According to ML-r2SCAN+U, triclinic Ba2MnF7 (P-1) has a bulk modulus of elasticity of 50 GPa. At the ML-DFT (r2SCAN) level, rhombohedral BaNiRhCu (R3m) shows a bulk modulus of elasticity of 73 GPa. At the ML-DFT (r2SCAN) level, monoclinic TmGa3O6 (C2/c) shows a bulk modulus of elasticity of 164 GPa. At the ML-r2SCAN+rVV10 level, tetragonal Sr3TeS2 (P-42m) shows a bulk modulus of elasticity of 38 GPa. According to ML-DFT (r2SCAN), La3Ge11 (Immm) has a bulk modulus of elasticity of 72 GPa. According to ML-DFT (r2SCAN), rhombohedral Ca3NbIr8 (R3m) has a bulk modulus of elasticity of 212 GPa. At the ML-r2SCAN+rVV10 level, YSc2Sb (Cmcm) shows a bulk modulus of elasticity of 67 GPa. According to ML-DFT (r2SCAN), monoclinic Ta6Nb3Pt (P2_1/m) has a bulk modulus of elasticity of 207 GPa. According to ML-DFT (r2SCAN), orthorhombic RaTa2O6 (Pnma) has a bulk modulus of elasticity of 123 GPa. At the ML-DFT (r2SCAN) level, cubic TiRh7 (Fm-3m) shows a bulk modulus of elasticity of 271 GPa. According to ML-DFT (r2SCAN), tetragonal Sc2PtNi3Ge4 (P-4m2) has a bulk modulus of elasticity of 144 GPa. At the ML-DFT (r2SCAN) level, tetragonal NdCo2Ge2 (I4/mmm) shows a bulk modulus of elasticity of 111 GPa. At the ML-DFT (r2SCAN) level, V2Au3Zn (P4/mmm) shows a bulk modulus of elasticity of 137 GPa. According to ML-DFT (r2SCAN), NpCu4Al8 (I4/mmm) has a bulk modulus of elasticity of 112 GPa. At the ML-r2SCAN+rVV10 level, monoclinic BaCaMnO3 (Pc) shows a bulk modulus of elasticity of 83 GPa. According to ML-DFT (r2SCAN), monoclinic BaY2Ge3O10 (P2_1/m) has a bulk modulus of elasticity of 86 GPa.